* Cd3Se2S in Cc, In_Cd: an ML model of the study of a defect (r2SCAN+rVV10, against HSE06's band edges, with one trapped carrier's self-interaction removed) (remark: further charges may be stable) defect formation energy E_f (E_F at midgap, most favorable chemical potentials) -0.50 eV
* BaMn6O12 in P4/n, (100) surface: an ML model of the study of adsorption in HSE06+D4 (starting from r2SCAN's structures) HSE06-D4 E_ad of H -1.43 eV